Properties predicted by machine learning for known or invented materials

We ran ML-r²SCAN+rVV10 on non-crystalline Al24.6Nb11O64.4 (remark: a learned potential made the glass) and found that its formation energy is -3.08 eV per atom.